A fitted model's guesses for real and hypothetical materials.

Task: estimate the ML-r2SCAN result for amorphous FeAlCrC alloy (atomic ratio Fe:Al:Cr:C = 53:30:9:8) (remark: a learned potential made the glass; the modulus is about 15% above a fully relaxed glass's).
Answer: elastic modulus 138 GPa